a-Ba₂₅.₁Zr₂₃.₂O₁₁.₉N₃₉.₈
functional: ML-r²SCAN with HSE06's shift
remark: a learned potential made the glass; this method failed a lab check
predicted Tauc-plot optical bandgap: 2.66 eV